Properties predicted by machine learning for materials that may not exist:

Zn₈Pt₂Pd(001) slab [Immm] | ML-r²SCAN | surface energy σ 1.13 J/m^2
VSi₁₀ [Fd3̄m], single Si ↔ V site swap, charge: 0 | ML-r²SCAN | antisite pair formation energy (nearby sites) 2.45 eV
AgAcOSe [P4/nmm] | ML-r²SCAN (remark: without LO-TO splitting) | highest optical phonon frequency at Γ 419 cm-1
face-centered cubic Ag (100) on cubic HfPdSn (100) | ML-r²SCAN+rVV10 (remark: this method failed a lab check) | interfacial work of separation 2.09 J/m^2